Machine-learning estimates for known or invented materials (not simulated directly):

crystal & space group & method & average linear thermal expansivity at T = 300 K [ppm/°C] \\
\hline
monoclinic Zn$_4$Ag$_7$Sn$_{28}$Pt & C2/c, No. 15 & ML-DFT (r2SCAN) & 14.8 \\